Estimated by a model fitted to DFT

Within ML-predicted r2SCAN+rVV10, fcc Pt (110) deposited on tetragonal Th2N2Te (101) (remark: this method failed a lab check: work of separation) is found to have a work of separation of 2.22 J/m².
Within ML-predicted r2SCAN+rVV10, orthorhombic InBr (010) deposited on tetragonal ZnF2 (100) is found to have a work of separation of 0.41 J/m².
L10 MnPt (110) deposited on hexagonal MoSe2 (0001) was studied in ML-predicted r2SCAN+rVV10 (remark: this method failed a lab check: work of separation), where its work of separation equals 0.97 J/m².
Within ML-predicted r2SCAN+rVV10, rhombohedral RbLaS2 (10-14) deposited on trigonal BaSb2O6 (11-20) is found to have a work of separation of 0.74 J/m².
P63/mmc Lu(10-11) on I41/a CaMoO4(101) was studied in ML-predicted r2SCAN+rVV10 (remark: this method failed a lab check: work of separation), where its work of separation equals 2.64 J/m².
orthorhombic LaRh (111) deposited on cubic GaAs (100) was studied in ML-predicted r2SCAN+rVV10 (remark: this method failed a lab check: work of separation), where its work of separation equals 2.15 J/m².
Within ML-predicted r2SCAN+rVV10, Ir(111) on LaInO3(001) (orthorhombic perovskite structure) (remark: this method failed a lab check: a work of adhesion's change between two substrates) is found to have a work of separation of 1.89 J/m².
trigonal La2O3 (0001) deposited on cubic GaAs (110) was studied in ML-predicted r2SCAN+rVV10, where its work of separation equals 0.83 J/m².
Within ML-predicted r2SCAN+rVV10, MoO2 (−101) covered by TiAl (101) (remark: this method has passed no lab check, and failed one on pairs that react) is found to have a work of separation of 3.23 J/m².
Pnma BiF3(101) on R3m InSe(0001) was studied in ML-predicted r2SCAN+rVV10, where its work of separation equals 0.26 J/m².
Within ML-predicted r2SCAN+rVV10, cubic Ge (100) deposited on rhombohedral SrNiF6 (11-20) is found to have a work of separation of 2.28 J/m².
Within ML-predicted r2SCAN+rVV10, P63/mmc Ti3Al(0001) on Fm-3m SrS(100) (remark: this method failed a lab check: work of separation) is found to have a work of separation of 1.06 J/m².
cementite-type Cr3C (010) deposited on hexagonal BN (0001) was studied in ML-predicted r2SCAN+rVV10 (remark: this method failed a lab check: work of separation), where its work of separation equals 1.75 J/m².
tetragonal Ti2N (111) deposited on orthorhombic PbCl2 (100) was studied in ML-predicted r2SCAN+rVV10 (remark: this method failed a lab check: work of separation), where its work of separation equals 1.85 J/m².
rhombohedral Ti5Al2C3 (0001) deposited on cubic YB12 (110) was studied in ML-predicted r2SCAN+rVV10, where its work of separation equals 5.53 J/m².
cubic Sc3InN (111) deposited on rhombohedral Y2C (0001) was studied in ML-predicted r2SCAN+rVV10, where its work of separation equals 2.79 J/m².